Estimates from a network trained on simulations for possibly hypothetical materials (not first-principles results):

We ran ML-r2SCAN on amorphous La37Si33Ge30 oxide (remark: a learned potential made the glass) and found that its static k value is 12.1.

We ran ML-HSE06 on Ac2ScCrO6 (space group P21/c) and found that its predicted band gap Eg is 4.67 eV.

When Y4ZrAg5 (space group P4/mmm) is calculated with ML-r2SCAN, the formation energy is -0.24 eV/atom.

When Mg₄Cr₃In₃TeSe₁₂ (space group C2/c) is calculated with ML-r²SCAN+rVV10, the bulk elastic modulus is 65 GPa.

When CrP₂ on an AlSb(001) substrate is calculated with ML-r2SCAN, the interface energy is 1.22 J/m2.

We ran ML-r²SCAN+rVV10 with HSE06 band edges on Pt(111) (Fm-3m)/CdZnTe₂(100) (P-4m2) [zincblende (110)] (remark: this method failed a lab check) and found that its electron Schottky barrier is 0.60 eV.

We ran ML-r2SCAN on amorphous Zr<sub>31</sub>Ta<sub>25</sub>Cu<sub>14</sub>N<sub>30</sub> (at.%) (remark: a learned potential made the glass; the modulus is about 15% above a fully relaxed glass's) and found that its Young's modulus of elasticity is 161 GPa.

We ran ML-r2SCAN on tetragonal yttrium pyrogermanate (temperature: 300) and found that its average LTC at 300 K excluding isotope scattering, from r2SCAN Boltzmann transport calculations is 4.5 W/(m K).